To the reader: each result here is what a machine-learned model estimates the named functional would give, not a calculation or measurement. Some random noise has been added.

The short answer is that the estimated r²SCAN energy of segregation (dopant at the optimal interface site minus dopant in the semiconductor) for the Zn_i defect at the ZrSi/Si(110) interface (remark: an idealized interface) is -1.5 eV.
This section concerns tellurium substituting for Si in the interfacial region of PtGa2/Si(111) (remark: an idealized interface), whose segregation energy (minimum dopant energy over interface sites minus its energy within the semiconductor) in estimated r²SCAN is about -1.72 eV.
In estimated r²SCAN, the interface segregation energy (lowest-energy interface site minus semiconductor bulk site) associated with the Pt_i defect at the junction of Sr5Ge3 and Si(110) (remark: an idealized interface) is -2.4 eV.
Within the estimated r²SCAN approximation, the segregation energy (final minus initial energy as the dopant leaves the semiconductor interior for the best interface site) for substitutional bismuth at the interface between ZrPt3 (relaxed from COD 1522858) and SiGe(001) (remark: an idealized interface) takes the value -0.43 eV.
Note that the estimated r²SCAN interfacial segregation energy for Fe3Si (D03) on Si(111) with a substitutional gallium atom at the interface (remark: an idealized interface) is about -0.57 eV.
Method: estimated r²SCAN; property: segregation energy (minimum dopant energy over interface sites minus its energy within the semiconductor); structure: the VGe2/Si(111) heterointerface hosting an extra manganese atom between lattice sites (remark: an idealized interface); value: about -2.4 eV.
The entry for an extra palladium atom between lattice sites at the interface of YGe on SiGe(110) (remark: an idealized interface) records the estimated r²SCAN segregation energy as -1.4 eV.
With exchange and correlation described by estimated r²SCAN, the interfacial segregation energy for substitutional zinc on the Ge site at the junction of PdGe and Ge(111) (remark: an idealized interface) is -0.93 eV.
Question: For the Ti0.6Zn0.4O1.6/SiGe(001) heterointerface hosting gallium at a site normally held by Si (remark: an idealized interface; a learned potential made the glass), what is the interfacial segregation energy (energy at the preferred interface site, taking the semiconductor interior as zero) in estimated r²SCAN? Answer: about -0.19 eV.
Our estimated r²SCAN estimate of the interfacial segregation energy for a substitutional phosphorus atom at the junction of Mg and SiGe(001) (remark: an idealized interface) is about -2.8 eV.
